ML estimates for possibly hypothetical materials (not calculations).

| Formula | Space group | Method | Imaginary dielectric function ε2 (interband only) at 2 eV |
|---|---|---|---|
| orthorhombic Ca2LaY2B2 | Imma | ML-DFT (r2SCAN) | 10.2 |